Output of a DFT surrogate for real and hypothetical materials (not simulated directly):

* K2AgSnBr5 (space group Cmc2_1): ML-r²SCAN+rVV10 m_e* 0.70 m₀
* YIr2N2C (space group I4/mmm), neutral C vacancy, C-rich: ML-r2SCAN meta-GGA defect formation energy -0.27 eV
* Rb2Pb2O3 (space group I2_13), Rb_{i} diffusion, ion charge: 2, path: the easiest: ML-HSE06 on a learned potential's paths E_m 0.21 eV
* TaSe2–1L-ZrS3 interface: ML-r²SCAN+rVV10 unrelaxed interfacial cleavage energy 0.28 J/m^2
* Ca2SbSO6 (space group I4/mmm), at 300 K: ML-r²SCAN+U isotopically pure κ_ph 2.42 W/(m K)
* a-Te0.47Ge0.23Si0.19As0.11: ML-r²SCAN+D3 (remark: a learned potential made the glass) estimated electronic gap not counting tail states 1.12 eV
* (011)-oriented Ga2ZrB surface (space group Immm): ML-r2SCAN meta-GGA E_surf 1.32 J/m^2
* a-Si0.77B0.23Ox: ML-r2SCAN meta-GGA (remark: a learned potential made the glass) static relative permittivity ε_r 3.66
* Rb3LuSi2O7 (space group P63/mmc), O migration by the vacancy mechanism, charge: -2, path: the easiest: ML-r²SCAN on a learned potential's paths E_m 0.81 eV
* CaYb3Gd2B5O16 (space group Pmna): ML-r2SCAN meta-GGA static dielectric constant κ 12.7
* (10-12)-oriented DyZr3N2 surface (space group P6_3/mmc): ML-r2SCAN meta-GGA E_surf 1.68 J/m^2
* (21-31)-oriented Ti4H3N surface (space group R-3m): ML-r²SCAN+rVV10 vacuum work function 3.92 eV
* Y7TaN8 (space group Fm-3m), Ta–Y exchange defect, charge: 0: ML-r2SCAN meta-GGA defect formation energy E_form of a closely spaced antisite pair 0.85 eV
* Pr2Rh3Si (space group R-3m): ML-r2SCAN meta-GGA (remark: 4f levels left out) estimated electronic band gap 0.00 eV
* In0.8125Al0.1875As0.625P0.375/In0.6875Al0.3125As0.875Sb0.125 on In0.25Al0.75Sb(001): ML-HSE06 + SOC (remark: this method failed a lab check) conduction-band edge of In0.6875Al0.3125As0.875Sb0.125 above that of In0.8125Al0.1875As0.625P0.375 -0.01 eV
* B12H12HgI2N2 (space group P-1): ML-r²SCAN+rVV10 estimated electronic band gap 2.58 eV